Estimated by a model fitted to DFT

## monoclinic HfO₂, Re-on-Hf substitution neighboring interstitial O (Re_Hf–Oᵢ)
ML-predicted DFT-HSE06 results
binding energy (positive if they attract) (Re_Hf(0) + O_i(-2) → Re_Hf–O_i(-2)): 0.23 eV

## 4H-SiC in P6₃mc, C monovacancy neighboring interstitial Fe (V_C–Feᵢ)
ML-predicted DFT-HSE06 results
binding energy (positive if they attract) (v_C(0) + Fe_i(0) → v_C–Fe_i(0)): 2.86 eV

## InP (indium phosphide), Ga-on-P substitution neighboring a Si-on-In substitution (Ga_P–Si_In)
ML-DFT-HSE06 results
remark: shallow levels aren't counted
transition level above valence band (+1/0): 0.56 eV

## α-quartz SiO₂, F interstitial migration, q = +1
surrogate DFT-r2SCAN results
migration barrier: 1.08 eV

## ZnO (zinc oxide), Te interstitial migration, q = +2
surrogate DFT-r2SCAN results
migration barrier: 0.79 eV

## alpha-Al2O3 in R-3c, Al on O's site next to interstitial O
ML-predicted DFT-HSE06 results
binding energy (positive if they attract) (Al_O(+5) + O_i(0) → Al_O–O_i(+5)): 2.5 eV

## tetragonal ZrO₂, B interstitial migration, q = -1
ML-estimated DFT-r2SCAN results
migration barrier: 1.51 eV

## MgO (magnesium oxide), Mn-on-Mg substitution neighboring interstitial F (Mn_Mg–Fᵢ)
ML-predicted DFT-HSE06 results
binding energy (positive if they attract) (between neutral defects): 2.2 eV

## anatase TiO₂, Pt interstitial migration, q = +4
surrogate DFT-r2SCAN results
migration barrier: 2.03 eV

## ordered Hf₀.₅Zr₀.₅O₂ in Pc, Re-on-Zr substitution neighboring an Y-on-Hf substitution (Re_Zr–Y_Hf), ordered mixed crystal
ML-estimated DFT-HSE06 results
remark: shallow levels aren't counted
transition level above valence band (-2/-3): 5.02 eV

## zinc-blende SiGe in F-43m, O on Si's site next to Se on Si's site, an ordered alloy
ML-predicted DFT-HSE06 results
binding energy (positive if they attract) (Fermi level at mid-gap): 0.87 eV

## bixbyite In₂O₃ in Ia-3, Ag-on-In substitution neighboring a Cl-on-O substitution (Ag_In–Cl_O)
surrogate DFT-HSE06 results
binding energy (positive if they attract) (between neutral defects): 2.48 eV

## beta-Si₃N₄, C-on-Si substitution neighboring a Te-on-N substitution (C_Si–Te_N)
estimated DFT-HSE06 results
remark: shallow levels aren't counted
transition level above valence band (-1/-3): 4.81 eV

## cubic Sc₂O₃, S-on-O substitution neighboring interstitial C (S_O–Cᵢ)
ML-predicted DFT-HSE06 results
remark: shallow levels aren't counted
transition level above valence band (+4/+2): 2.52 eV

## garnet Y₃Al₅O₁₂, O-vacancy-assisted migration of O-site As, q = +1
ML-estimated DFT-r2SCAN results
migration barrier: 2.21 eV

## cuprite (Cu₂O), Ti-on-Cu substitution neighboring interstitial Ni (Ti_Cu–Niᵢ)
ML-predicted DFT-HSE06 results
binding energy (positive if they attract) (Ti_Cu(+1) + Ni_i(+1) → Ti_Cu–Ni_i(+2)): -0.47 eV

## α-quartz GeO₂, Pd interstitial migration, q = +1
surrogate DFT-HSE06 results
migration barrier: 0.46 eV

## Si, substitutional Sb dopant neighboring interstitial Li (Sb_Si–Liᵢ)
estimated DFT-HSE06 results
remark: shallow levels aren't counted
transition level above valence band (+2/0): 0.99 eV

## hexagonal La₂O₃, La-vacancy-assisted migration of La-site Re, q = +1
ML-estimated DFT-r2SCAN results
migration barrier: 2.41 eV

## ZnSe (zinc selenide), In-on-Zn substitution neighboring a Sc-on-Zn substitution (In_Zn–Sc_Zn)
estimated DFT-HSE06 results
remark: shallow levels aren't counted
transition level above valence band (+2/+1): 2.38 eV

## wurtzite GaN in P63mc, interstitial F next to interstitial Li
estimated DFT-HSE06 results
binding energy (positive if they attract) (Fermi level at the conduction band's bottom): 0.91 eV

## AlN (aluminum nitride), Sn-on-Al substitution neighboring interstitial vanadium
estimated DFT-HSE06 results
remark: shallow levels aren't counted
transition level above valence band (+3/+2): 1.95 eV

## zinc-blende GaAs in F-43m, Si on As's site next to Te on As's site
ML-estimated DFT-HSE06 results
binding energy (positive if they attract) (Fermi level at the conduction band's bottom): 0.28 eV

## Ge, substitutional Bi dopant neighboring interstitial Li (Bi_Ge–Liᵢ)
ML-predicted DFT-HSE06 results
binding energy (positive if they attract) (Fermi level at the valence band's top): -0.28 eV